ML estimates for known or invented materials (not first-principles results).

Hg₂HS₂F (P-6m2); ML-DFT (r2SCAN); hole density of states mass 3.19 m_e
BiHgSbS₄ (C2/m); ML-r²SCAN+rVV10; hole density of states mass 2.10 m_e
Si3Fe2Se3 (R-3); ML-DFT (r2SCAN); hole density of states mass 2.12 m_e
B₃Cl₃O₄F₈ (P2₁/c); ML-r²SCAN+U; hole density of states mass 15.2 m_e
PdSO₄ (P4/mbm); ML-DFT (r2SCAN); hole density of states mass 6.2 m_e
Ba2HIO6 (Cm); ML-DFT (r2SCAN); hole density of states mass 5.7 m_e
K₈Ag₃As₄P₂ (C2); ML-r²SCAN+rVV10; hole density of states mass 3.06 m_e
K₂PbBi₂O₆ (C2/m); ML-DFT (r2SCAN); hole density of states mass 6.4 m_e